Estimated by a model fitted to DFT

monoclinic HfO2 (P21/c), interstitial N next to interstitial N / ML-HSE06 (remark: shallow levels aren't counted) / (0/2+) level relative to the valence band maximum 2.35 eV